Estimates, from a fitted model

Meanwhile, the ML-estimated band gap of CsPr0.96Gd0.04Te2 is 2.26 eV.